Neural-network predictions for possibly hypothetical materials (not first-principles results):

## PbHf0.75Ti0.25O3/LaScO3 on NaTa0.25Nb0.75O3(001)
an ML model of a dielectric-dependent hybrid with spin–orbit coupling results
remark: this method failed a lab check
band offset VBM(PbHf0.75Ti0.25O3) − VBM(LaScO3): 0.90 eV

## interface of LaSc0.75In0.25O3 with Ba0.5Pb0.5HfO3, (001) orientation, at the in-plane lattice constant of SrTiO3
an ML model of a dielectric-dependent hybrid with spin–orbit coupling results
remark: this method failed a lab check
band offset VBM(LaSc0.75In0.25O3) − VBM(Ba0.5Pb0.5HfO3): -0.47 eV

## interface of Ba0.5Sr0.5Sn0.5Ti0.5O3 with NaTa0.75Nb0.25O3, (001) orientation, at the in-plane lattice constant of BaTiO3
an ML model of a dielectric-dependent hybrid with spin–orbit coupling results
remark: this method failed a lab check
band offset VBM(Ba0.5Sr0.5Sn0.5Ti0.5O3) − VBM(NaTa0.75Nb0.25O3): -0.21 eV

## interface of SrSnO3 with PbHfO3, (001) orientation, at the in-plane lattice constant of Ba0.5Ca0.5TiO3
an ML model of a dielectric-dependent hybrid with spin–orbit coupling results
remark: this method failed a lab check
band offset VBM(SrSnO3) − VBM(PbHfO3): -1.53 eV

## interface of β-AlGaO3 with β-Al1.5In0.25Ga0.25O3, (−201) orientation, at the in-plane lattice constant of β-Al0.25Ga1.75O3
an ML model of a dielectric-dependent hybrid with spin–orbit coupling results
remark: this method failed a lab check
band offset VBM(β-AlGaO3) − VBM(β-Al1.5In0.25Ga0.25O3): -0.02 eV

## interface of AgNbO3 with KNbO3, (001) orientation, at the in-plane lattice constant of KTa0.5Nb0.5O3
an ML model of a dielectric-dependent hybrid with spin–orbit coupling results
remark: this method failed a lab check
band offset VBM(AgNbO3) − VBM(KNbO3): 0.65 eV

## interface of La0.5Bi0.5Al0.25Sc0.75O3 with Ba0.5Sr0.5ZrO3, (001) orientation, at the in-plane lattice constant of LaScO3
an ML model of a dielectric-dependent hybrid with spin–orbit coupling results
remark: this method failed a lab check
band offset VBM(La0.5Bi0.5Al0.25Sc0.75O3) − VBM(Ba0.5Sr0.5ZrO3): 1.20 eV

## interface of BaTi0.5Ge0.5O3 with NaNbO3, (001) orientation, at the in-plane lattice constant of Ba0.5Sr0.5TiO3
an ML model of a dielectric-dependent hybrid with spin–orbit coupling results
remark: this method failed a lab check
band offset VBM(BaTi0.5Ge0.5O3) − VBM(NaNbO3): 0.09 eV

## interface of β-AlGaO3 with β-Ga2O3, (010) orientation, at the in-plane lattice constant of β-Al1.5In0.5O3
an ML model of a dielectric-dependent hybrid with spin–orbit coupling results
remark: this method failed a lab check
band offset VBM(β-AlGaO3) − VBM(β-Ga2O3): -0.01 eV

## interface of β-Al1.5Ga0.5O3 with β-Ga2O3, (010) orientation, at the in-plane lattice constant of β-Ga2O3
an ML model of a dielectric-dependent hybrid with spin–orbit coupling results
remark: this method failed a lab check
band offset VBM(β-Al1.5Ga0.5O3) − VBM(β-Ga2O3): -0.12 eV

## interface of KTaO3 with La0.5Bi0.5Sc0.5In0.5O3, (001) orientation, at the in-plane lattice constant of Sr0.5Pb0.5Zr0.25Ti0.75O3
an ML model of a dielectric-dependent hybrid with spin–orbit coupling results
remark: this method failed a lab check
band offset VBM(KTaO3) − VBM(La0.5Bi0.5Sc0.5In0.5O3): -0.97 eV

## interface of KNb0.5Sb0.5O3 with YAlO3, (001) orientation, at the in-plane lattice constant of CaZr0.5Ti0.5O3
an ML model of a dielectric-dependent hybrid with spin–orbit coupling results
remark: this method failed a lab check
band offset VBM(KNb0.5Sb0.5O3) − VBM(YAlO3): -0.21 eV

## interface of AgTaO3 with BiAl0.25Sc0.75O3, (001) orientation, at the in-plane lattice constant of BaTiO3
an ML model of a dielectric-dependent hybrid with spin–orbit coupling results
remark: this method failed a lab check
band offset VBM(AgTaO3) − VBM(BiAl0.25Sc0.75O3): -0.24 eV

## interface of PbTiO3 with SrZrO3, (001) orientation, at the in-plane lattice constant of NdScO3
an ML model of a dielectric-dependent hybrid with spin–orbit coupling results
remark: this method failed a lab check
band offset VBM(PbTiO3) − VBM(SrZrO3): 1.59 eV

## Ca0.5Pb0.5Zr0.5Ge0.5O3/CaSnO3 on BaTiO3(001)
an ML model of a dielectric-dependent hybrid with spin–orbit coupling results
remark: this method failed a lab check
band offset VBM(Ca0.5Pb0.5Zr0.5Ge0.5O3) − VBM(CaSnO3): 1.75 eV

## interface of β-Al0.25In0.5Ga1.25O3 with β-Al1.5Ga0.5O3, (010) orientation, at the in-plane lattice constant of β-AlGaO3
an ML model of a dielectric-dependent hybrid with spin–orbit coupling results
remark: this method failed a lab check
band offset VBM(β-Al0.25In0.5Ga1.25O3) − VBM(β-Al1.5Ga0.5O3): 0.37 eV

## interface of AgNbO3 with YScO3, (001) orientation, at the in-plane lattice constant of BiScO3
an ML model of a dielectric-dependent hybrid with spin–orbit coupling results
remark: this method failed a lab check
band offset VBM(AgNbO3) − VBM(YScO3): 0.85 eV

## interface of β-Ga2O3 with β-AlIn0.25Ga0.75O3, (−201) orientation, at the in-plane lattice constant of β-Al1.5In0.25Ga0.25O3
an ML model of a dielectric-dependent hybrid with spin–orbit coupling results
remark: this method failed a lab check
band offset VBM(β-Ga2O3) − VBM(β-AlIn0.25Ga0.75O3): 0.00 eV

## interface of β-Ga2O3 with β-Al1.25Ga0.75O3, (001) orientation, at the in-plane lattice constant of β-AlGaO3
an ML model of a dielectric-dependent hybrid with spin–orbit coupling results
remark: this method failed a lab check
band offset VBM(β-Ga2O3) − VBM(β-Al1.25Ga0.75O3): 0.20 eV

## LaAl0.75Y0.25O3/PbHf0.25Ti0.75O3 on CaTiO3(001)
an ML model of a dielectric-dependent hybrid with spin–orbit coupling results
remark: this method failed a lab check
band offset VBM(LaAl0.75Y0.25O3) − VBM(PbHf0.25Ti0.75O3): -1.26 eV

## interface of Ba0.5Sr0.5Sn0.5Ge0.5O3 with SrTiO3, (001) orientation, at the in-plane lattice constant of SrTiO3
an ML model of a dielectric-dependent hybrid with spin–orbit coupling results
remark: this method failed a lab check
band offset VBM(Ba0.5Sr0.5Sn0.5Ge0.5O3) − VBM(SrTiO3): -0.53 eV

## interface of β-AlGaO3 with β-In0.5Ga1.5O3, (001) orientation, at the in-plane lattice constant of β-In0.25Ga1.75O3
an ML model of a dielectric-dependent hybrid with spin–orbit coupling results
remark: this method failed a lab check
band offset VBM(β-AlGaO3) − VBM(β-In0.5Ga1.5O3): -0.15 eV

## β-Al0.75In0.25GaO3/β-Al1.5Ga0.5O3 on β-Al0.25In0.25Ga1.5O3(010)
an ML model of a dielectric-dependent hybrid with spin–orbit coupling results
remark: this method failed a lab check
band offset VBM(β-Al0.75In0.25GaO3) − VBM(β-Al1.5Ga0.5O3): 0.15 eV

## interface of Na0.5Ag0.5NbO3 with Sr0.5Pb0.5Zr0.75Ti0.25O3, (001) orientation, at the in-plane lattice constant of La0.5Bi0.5AlO3
an ML model of a dielectric-dependent hybrid with spin–orbit coupling results
remark: this method failed a lab check
band offset VBM(Na0.5Ag0.5NbO3) − VBM(Sr0.5Pb0.5Zr0.75Ti0.25O3): -0.31 eV

## interface of SrHfO3 with AgTaO3, (001) orientation, at the in-plane lattice constant of SrTiO3
an ML model of a dielectric-dependent hybrid with spin–orbit coupling results
remark: this method failed a lab check
band offset VBM(SrHfO3) − VBM(AgTaO3): -0.97 eV

## interface of BiAlO3 with Y0.5Bi0.5Al0.25Lu0.75O3, (001) orientation, at the in-plane lattice constant of BaHf0.25Ti0.75O3
an ML model of a dielectric-dependent hybrid with spin–orbit coupling results
remark: this method failed a lab check
band offset VBM(BiAlO3) − VBM(Y0.5Bi0.5Al0.25Lu0.75O3): -0.52 eV

## interface of β-Al1.25In0.25Ga0.5O3 with β-Al0.75Ga1.25O3, (001) orientation, at the in-plane lattice constant of β-In0.25Ga1.75O3
an ML model of a dielectric-dependent hybrid with spin–orbit coupling results
remark: this method failed a lab check
band offset VBM(β-Al1.25In0.25Ga0.5O3) − VBM(β-Al0.75Ga1.25O3): -0.17 eV

## interface of β-Al0.75In0.5Ga0.75O3 with β-In0.25Ga1.75O3, (010) orientation, at the in-plane lattice constant of β-Ga2O3
an ML model of a dielectric-dependent hybrid with spin–orbit coupling results
remark: this method failed a lab check
band offset VBM(β-Al0.75In0.5Ga0.75O3) − VBM(β-In0.25Ga1.75O3): 0.08 eV

## interface of β-Ga2O3 with β-In0.5Ga1.5O3, (010) orientation, at the in-plane lattice constant of β-AlGaO3
an ML model of a dielectric-dependent hybrid with spin–orbit coupling results
remark: this method failed a lab check
band offset VBM(β-Ga2O3) − VBM(β-In0.5Ga1.5O3): -0.11 eV

## interface of AgTa0.25Nb0.75O3 with SrHf0.5Sn0.5O3, (001) orientation, at the in-plane lattice constant of CaZr0.5Ge0.5O3
an ML model of a dielectric-dependent hybrid with spin–orbit coupling results
remark: this method failed a lab check
band offset VBM(AgTa0.25Nb0.75O3) − VBM(SrHf0.5Sn0.5O3): 1.48 eV

## interface of NaSbO3 with PbHfO3, (001) orientation, at the in-plane lattice constant of SrTiO3
an ML model of a dielectric-dependent hybrid with spin–orbit coupling results
remark: this method failed a lab check
band offset VBM(NaSbO3) − VBM(PbHfO3): -1.65 eV

## β-Al1.5In0.25Ga0.25O3/β-AlIn0.25Ga0.75O3 on β-Al0.75In0.5Ga0.75O3(−201)
an ML model of a dielectric-dependent hybrid with spin–orbit coupling results
remark: this method failed a lab check
band offset VBM(β-Al1.5In0.25Ga0.25O3) − VBM(β-AlIn0.25Ga0.75O3): -0.12 eV